calcium gallate (P2₁/c, #14), Li_Ca; ML-HSE06 (remark: further charges may be stable); (−1/0) level relative to the valence band maximum: 1.07 eV
OsSb₂(110) (Pnnm)/Ga₂O₃(0001) (R3̄c) heterojunction; ML-r²SCAN+rVV10 with HSE06 band edges; VBO (OsSb₂ − Ga₂O₃): 2.25 eV
Mn₃CrO₈ (R3̄m, #166); ML-r²SCAN+U; ΔEf: -1.77 eV per atom
Li₈N₂Te (I4₁md, #109); ML-r2SCAN; electron band mass: 0.51 m₀